# Approximate values from a learned model for materials that may not exist (not first-principles results)

a-La25.9Al9.4Hf3.9O60.8; ML-r²SCAN+rVV10 (remark: a learned potential made the glass); mass density (ρ): 6.0 g cm⁻³
Pt3Te2 (space group C2/m); ML-PBEsol + spin-orbit coupling; ρ(300 K): 26 micro-ohm cm
CaAl3Ni6B6 (space group Cmmm); ML-DFT (r2SCAN); formation energy from the elements: -0.4 eV atom⁻¹
a-Al19.6Ta9.5Si4.2Ti1.8O65; ML-DFT (r2SCAN) (remark: a learned potential made the glass); energy of formation per atom: -3.0 eV atom⁻¹
ML GaSe contacted by W (111); ML-r²SCAN+rVV10 with HSE06 band edges (remark: this method failed a lab check); barrier height ΦBn: 1.6 eV
amorphous Ga30S70; ML-r²SCAN+D3 (remark: a learned potential made the glass); estimated electronic band gap ignoring tail states: 1.9 eV
AgSbO3–KxAg1−xTaO3 (x = 0.5) heterointerface (substrate: K0.5Ag0.5TaO3(001)); an ML model of a dielectric-dependent hybrid + spin-orbit coupling (remark: this method failed a lab check); valence band offset (AgSbO3 relative to K0.5Ag0.5TaO3): 0.5 eV
amorphous Zr0.9Ta0.1O2.05 on 4H-SiC; ML-r²SCAN with hybrid band edges (remark: a learned potential made the glass; this method failed a lab check); conduction band discontinuity (Zr0.9Ta0.1O2.05 minus 4H-SiC): 0.3 eV
CdInGaSiN4 (space group Pc); ML-r²SCANh (remark: without LO-TO splitting); highest optical phonon frequency at Γ: 842 cm^-1
Fm-3m BaO (100)/Pa-3 PtP2 (110) stack, coincidence cell 4; ML-r²SCAN+rVV10 (remark: this method failed a lab check); work of separation: 0.9 J m⁻²
amorphous Al50Y29Si12Mg9 oxide; ML-hybrid DFT (HSE06) (remark: a learned potential made the glass); estimated bandgap with tail states: 5.3 eV
W8Ru3Sc (space group P3m1), (10-11) face; ML-DFT (r2SCAN); γ_surf: 3.2 J m⁻²
Co2TlBr5 (space group I4/mcm), (1 0 2) face; ML-r²SCAN+rVV10; E_vac − E_VBM: 6.2 eV
amorphous SiO2/HfO2 gate stack with 75% Ba–25% Rb oxide dipole layer; ML-DFT (r2SCAN) (remark: a learned potential made the glass; this method failed a lab check; the HfO2 is largely crystalline); threshold voltage shift ΔVth: -1.56 V
Ca2YVO6 (space group Cm); ML-r²SCAN+U; effective mass of electrons: 7 mₑ
SnHfBr6 (space group P2/c), (1 0 0) face, from the bulk band edges; ML-r²SCAN+rVV10; E_vac − E_VBM: 6.7 eV
Ag3K2CsAs2 (space group R-3m); ML-r²SCAN, without spin-orbit coupling, over all directions; effective mass of electrons: 0.3 mₑ
amorphous SiO2/HfO2 with an oxide layer of 75% Ge and 25% Ac; ML-DFT (r2SCAN) (remark: a learned potential made the glass; this method failed a lab check; the HfO2 is largely crystalline); threshold voltage shift ΔVth: -0.25 V
MgLaPt (space group F-43m), Mg and La on each other's sites, charge: 0; ML-DFT (r2SCAN); close anti-site pair energy: 0.8 eV
LiKSe (space group P4/nmm); ML-r²SCAN and r²SCAN+rVV10; electronic dielectric constant: 3.7
La2ZnO4 (space group I-4); ML-r²SCAN+rVV10; bulk modulus B: 126 GPa
CrSn2O6 (space group P-1); ML-r²SCAN+U; bulk modulus B: 205 GPa
Cs2SiSe3 (space group C2/m); ML-rev-vdW-DF2; formation energy from the elements: -1.1 eV atom⁻¹
a-Si23.6Al10.2Sc1.4O64.7; ML-DFT (r2SCAN) (remark: a learned potential made the glass); estimated bandgap with tail states: 4.6 eV
MgSr5Br12 (space group C2/m); ML-r²SCAN+U+rVV10; effective mass of electrons: 0.4 mₑ
ThRhSb (space group F-43m), at 300 K; ML-r²SCAN+rVV10; isotope-pure lattice thermal conductivity (LTC): 4 W/m-K
SnTlCsTe2Se (space group P2_1/c), (1 0 0) face; ML-DFT (r2SCAN); E_vac − E_VBM: 4.7 eV
Pb (111)/BaO-terminated cubic perovskite-type BaZrO3 (001); ML-r²SCAN+rVV10 with HSE06 band edges; barrier height ΦBn: 2.0 eV
CaMgOS (space group Pca21); ML-r²SCANh; formation energy from the elements: -2.5 eV atom⁻¹
a-Zr21.9Si18.7O16N43.4; ML-r²SCAN+rVV10 (remark: a learned potential made the glass); ΔE_form: -1.9 eV atom⁻¹
HfNd3N (space group Pm-3m); ML-r²SCAN+rVV10 (remark: 4f levels left out); estimated bandgap: 0.0 eV
B2P3RhO12 (space group P4mm), at 300 K; ML-DFT (r2SCAN); isotope-pure lattice thermal conductivity (LTC): 7 W/m-K